Properties predicted by machine learning for known or invented materials (not simulated directly)

According to ML-r2SCAN+rVV10, CaSbO₂Br in P2₁/m, #11 has a m_h* of 1.33 m_0.
According to ML-r2SCAN, BaV₂SeO₈ in C2/m, #12 has a m_h* of 3.13 m_0.
At the ML-r2SCAN level, K₂Th(PO₄)₂ in I4₁/amd, #141 shows a m_h* of 5.8 m_0.
According to ML-r2SCAN, Hf₂Ni₂AlBi in I4̄2d, #122 has a m_h* of 1.09 m_0.
According to ML-r2SCAN+rVV10, Ba₅TaTe₆ in C2/m, #12 has a m_h* of 5.0 m_0.
At the ML-r2SCAN+U level, Ra₂NiTiO₆ in Fm3̄m, #225 shows a m_h* of 2.55 m_0.
At the ML-r2SCAN level, Sr₂ZnB₆O₁₂ in P1̄, #2 shows a m_h* of 5.1 m_0.
At the ML-r2SCAN+rVV10 level, Ag₄₇BiS₂₄ in Amm2, #38 shows a m_h* of 1.57 m_0.